Neural-network predictions for possibly hypothetical materials (not calculations)

Fm-3m HfC(100) on P4/nmm CaHBr(001) | ML-r2SCAN+rVV10 with HSE06 band edges (remark: this method failed a lab check) | electron barrier: 1.3 eV
yttrium phosphide (100) on a chromium(III) chloride (0001) substrate | ML-r2SCAN+rVV10 with HSE06 band edges (remark: this method failed a lab check) | electron barrier: 0.7 eV
trinickel diselenide (10-11) on a trigonal silicon nitride (10-10) substrate | ML-r2SCAN+rVV10 with HSE06 band edges (remark: this method failed a lab check) | electron barrier: 4.4 eV
Cmcm BaPd(010) on F-43m GaSb(110) | ML-r2SCAN+rVV10 with HSE06 band edges (remark: this method failed a lab check) | electron barrier: 0.5 eV
titanium(10-10) on an indium phosphide (111)B substrate | ML-r2SCAN+rVV10 with HSE06 band edges (remark: this method failed a lab check) | electron barrier: 0.5 eV
Cr3C(001) on a bismuth tantalate (110) substrate | ML-r2SCAN+rVV10 with HSE06 band edges (remark: this method failed a lab check) | electron barrier: 1.0 eV
AlB2-type yttrium disilicide (10-11) on an yttrium fluoride (010) substrate | ML-r2SCAN+rVV10 with HSE06 band edges (remark: this method failed a lab check) | electron barrier: 3.1 eV
vanadium(100) on a ScPtSb(110) substrate | ML-r2SCAN+rVV10 with HSE06 band edges (remark: this method failed a lab check) | electron barrier: 0.9 eV
gold(111) on a strontium cyanamide (01-12) substrate | ML-r2SCAN+rVV10 with HSE06 band edges (remark: this method failed a lab check) | electron barrier: 3.0 eV
Nb5Se4(100) on a RbNdS2(0001) substrate, fit 2 | ML-r2SCAN+rVV10 with HSE06 band edges (remark: this method failed a lab check; 4f levels left out) | electron barrier: 2.8 eV
gold(110) on a copper indium diselenide (101) substrate | ML-r2SCAN+rVV10 with HSE06 band edges (remark: this method failed a lab check) | electron barrier: 0.1 eV
bismuth(01-12) on a barium selenide (100) substrate | ML-r2SCAN+rVV10 with HSE06 band edges (remark: this method failed a lab check) | electron barrier: 1.3 eV
I4/mmm TaNi2(001) on P63/mmc BN(0001) | ML-r2SCAN+rVV10 with HSE06 band edges (remark: this method failed a lab check) | electron barrier: 2.7 eV
CoSn(10-10) on a lithium fluoride (100) substrate | ML-r2SCAN+rVV10 with HSE06 band edges (remark: this method failed a lab check) | electron barrier: 5.4 eV
titanium monosilicide (001) on a PZT 50/50 (110) [perovskite (100)] substrate | ML-r2SCAN+rVV10 with HSE06 band edges (remark: this method failed a lab check) | electron barrier: 0.7 eV
iridium oxide (100) on a NaMgAs(001) substrate | ML-r2SCAN+rVV10 with HSE06 band edges (remark: this method failed a lab check) | electron barrier: 1.2 eV